Neural-network predictions:

Na3GaO(O2)2 [P-1] | ML-r²SCAN | ε(0) 7.0
Na3AlGeO5 [Pna21] | ML-r²SCAN | ε(0) 5.77
AlHgBS4 [Cc] | ML-r²SCAN | ε(0) 11.6
KTaSi2O7 [P4bm] | ML-r²SCAN | ε(0) 9.9
NaErZrO4 [Pnma] | ML-r²SCAN | ε(0) 17.5
trigonal K3NaCr2O8 | ML-r²SCAN | ε(0) 8.1
Ca5HfGa4S9O4 [P-1] | ML-r²SCAN0 | ε(0) 12.6
PbNb6O16 [Cm] | ML-r²SCANh | ε(0) 50.4
Mg4ThTi5O16 [Cm] | ML-r²SCAN | ε(0) 37.3
K9CrBi2F20 [R-3c] | ML-r²SCAN+U and HSE06 | ε(0) 7.8
HfVTa2O7 [C2] | ML-r²SCAN+U and HSE06 | ε(0) 18.1
Ba2SrBeO4 [C2/c] | ML-r²SCAN | ε(0) 21.1
MgCr6Bi2O22 [I4_1/amd] | ML-HSE | ε(0) 15.6
Al4V2O11 [Cmm2] | ML-r²SCAN | ε(0) 13.8
LiRaB3S6 [Cc] | ML-r²SCAN | ε(0) 6.9
La4SiO8 [Pcca] | ML-r²SCANh | ε(0) 19.2
C16H11NO2 [P-1] | ML-r²SCAN | ε(0) 4.17
HfOSe [P4/nmm] | ML-r²SCAN | ε(0) 22.0
ZnFe(ZrO3)2 [P-1] | ML-r²SCAN+U and HSE06 | ε(0) 18.0
Ba16U8In7SnP48 [P2_1/c] | ML-r²SCAN, with PBEsol+U's ε∞ | ε(0) 22.9
Sr3V2O6 [P-1] | ML-r²SCAN+U and PBEsol+U | ε(0) 16.7
BeP2 [P4_32_12] | ML-r²SCAN | ε(0) 8.9
NaBa4CuO4(CO3)2 [I-42m] | ML-r²SCAN | ε(0) 13.1
Ag2B6O9F2 [P-1] | ML-r²SCAN | ε(0) 5.29